crystal & symmetry & case & functional & remark & result \\
\hline
As27 Ga26 Nb1 & F-43m, no. 216 & - & ML-r2SCAN meta-GGA & - & static ε$_{r}$ 14.2 \\
Ac(100)/NaMgAs(001) contact & - & - & ML-r²SCAN+rVV10 with HSE06 band edges & this method failed a lab check & Φ$_{Bn}$ 0.03 eV \\
cubic GaN(110)/ZnAl$_{2}$S$_{4}$(100) interface & - & - & ML-r²SCAN+rVV10 with HSE06 band edges & - & valence-band offset (GaN minus ZnAl$_{2}$S$_{4}$) 0.04 eV \\
Ca8 S7 Te1 & P-1, no. 2 & at 300 K & ML-r2SCAN meta-GGA & - & lattice thermal conductivity κ$_{l}$ in the absence of isotopic disorder 5.7 W m-1 K-1 \\
amorphous Zr85Fe15 oxynitride with 17% N & - & - & ML-r2SCAN meta-GGA & a learned potential made the glass & static relative permittivity ε$_{r}$ 25.0 \\
Ba1 Co2 P2 & I4/mmm, no. 139 & P/Ba site exchange, charge: 0 & ML-r²SCAN+rVV10 & - & formation energy of a close antisite pair 6.30 eV \\
Ag4 Pd1 Sr1 & F-43m, no. 216 & (111)-oriented surface & ML-RPBE & - & ΔE$_{ads}$(CO) at the RPBE level -0.92 eV \\
Be1 Mg2 P2 & P3m1, no. 156 & Al incorporated on the Be sublattice & ML-HSE06 hybrid DFT & further charges may be stable & transition level ε(+/0) measured from the VBM 1.65 eV \\